Calculated results with some random noise added

## 4H-SiC, P-on-Si substitution directly beside a vacancy left by a missing Si atom
approximate HSE06 results
remark: P_Si–v_Si can rearrange into a lower defect; v_Si can rearrange into a lower defect
binding energy of the pair in charge state -1: 1.38 eV

## wurtzite GaN, H_i-N_i pair
approximate HSE06 results
CBM-referenced depth of ε(+1/0): 1.53 eV

## α-Al2O3, N_O substitutional defect paired with one C atom in place of a host Al atom at nearest-neighbour distance
approximate HSE06 results
reaction energy gain for C_Al(-1) + N_O(-1) → C_Al–N_O(-2): 2.17 eV

## baddeleyite-type HfO2, complex of aluminum in place of one hafnium atom and an oxygen vacancy
approximate HSE06 results
energy released by the reaction Al_Hf(-1) + v_O(+2) → Al_Hf–v_O(+1): 1.19 eV

## HfZrO4 (Pc), Mg_Hf-Si_Hf pair, an ordered alloy
approximate HSE06 results
remark: some electrons of Mg_Hf–Si_Hf(-4) may be the host's own; Mg_Hf–Si_Hf(-4) may not be converged; some electrons of Si_Hf(-2) may be the host's own
binding energy (positive if they attract) (Mg_Hf(-2) + Si_Hf(-2) → Mg_Hf–Si_Hf(-4)): -0.14 eV

## monoclinic ZrO2 (P21/c), N_O-Sc_Zr pair
approximate HSE06 results
+2/+1 charge-state transition energy above the VBM: 1.84 eV